Estimated by a model fitted to DFT

crystal; space group; case; method; result
rutile SnO2; -; As_O-F_O complex; ML-estimated HSE06; binding energy (positive if they attract) (As_O(0) + F_O(+1) → As_O–F_O(+1)) 0.33 eV
bulk 2H-MoS2; -; 1NN complex of W on the Mo sublattice with an extra Cu atom between lattice sites; estimated HSE06; charge-conserving binding energy for W_Mo(0) + Cu_i(0) → W_Mo–Cu_i(0) 0 eV
wurtzite BeO; -; Ga_O-P_Be pair; estimated HSE06; complex binding energy, Ga_O(-2) + P_Be(+1) → Ga_O–P_Be(-1) 4.14 eV
zinc-blende GaP; -; nearest-neighbor pair of an extra, interstitial K atom and Ta replacing a Ga atom; estimated HSE06; binding energy for Ta_Ga(0) + K_i(+1) → Ta_Ga–K_i(+1) 0.28 eV
monoclinic ZrO2; -; N_O-Cl_i pair; ML-HSE06; complex binding energy, N_O(+1) + Cl_i(+1) → N_O–Cl_i(+2) 1.2 eV
monoclinic HfO2; -; N on O's site next to Si on O's site; ML-HSE06; binding energy (positive if they attract) (N_O(-1) + Si_O(0) → N_O–Si_O(-1)) 1.04 eV
diamond cubic Si; Fd-3m; As on Si's site next to interstitial Co; ML-predicted HSE06; complex binding energy with E_F at the valence band's top -0.51 eV
β-Ga2O3; C2/m; Mn on Ga's site next to Y on Ga's site; ML-estimated HSE06; defect-pair binding energy for Mn_Ga(+1) + Y_Ga(0) → Mn_Ga–Y_Ga(+1) 0.11 eV
Hf0.5Zr0.5O2 in hafnia's polar orthorhombic form, with Hf and Zr in alternate (001) planes; -; single As atom replacing Zr paired with a vacancy left by a missing Hf atom at nearest-neighbour distance; estimated HSE06; defect-pair binding energy for As_Zr(-1) + v_Hf(-4) → As_Zr–v_Hf(-5) 0.02 eV
zinc-blende CdTe; -; As_Te-Sn_Cd complex; estimated HSE06; binding energy of the neutral pair 1.19 eV
diamond-cubic Ge; -; Al_Ge-Zn_Ge pair; ML-HSE06; binding energy (attraction positive) for Al_Ge(-1) + Zn_Ge(-2) + 2 h⁺ → Al_Ge–Zn_Ge(-1) -0.13 eV
zinc-blende InP; F-43m; C interstitial immediately neighbouring the Se-on-P substitution; ML-HSE06; complex binding energy, Se_P(+1) + C_i(-1) → Se_P–C_i(0) 0.54 eV